Estimates, from a fitted model

# ML-estimated bulk modulus [GPa]; ML-estimated formation enthalpy [eV/atom]; ML-estimated volume per atom [Å³]
Mg3Bi2Ge3O12: 80 -2.13 12.92
Nb3Co3PbO14 (niobium cobalt lead oxide): 170 -2.06 11.32
N0.6Nb0.4C: 270 -0.31 9.24
Ta6Br6: 31 -0.63 24.0
Tl2Se3 (thallium selenide): 22 -0.23 28.1
Co1.5EuNi0.5As2 (cobalt europium nickel arsenide): 53 -0.72 17.22
Cu3Si (copper silicide): 140 -0.09 11.92
Si0.96Al0.04O1.984H0.019: 64 -3.10 13.16